Ag3Cd2SbO6: ML-estimated Debye θ = 254 K